Machine-learning estimates, not calculations

Formula	Method	Remark	Work of separation [J/m²]
Ce (001) bonded to B-type pentoxide-structured Nb2O5 (100)	surrogate r2SCAN+rVV10	this method failed a lab check: a work of adhesion's change between two substrates	2.5
cubic ZrN (100)/tetragonal CrO2 (100)	surrogate r2SCAN+rVV10	-	3.3
hexagonal Be (0001)/face-centered cubic Al (111)	surrogate r2SCAN+rVV10	-	2.2
P6/mmm SrPd5(10-10) on P63/mmc Ru(0001)	surrogate r2SCAN+rVV10	-	3.7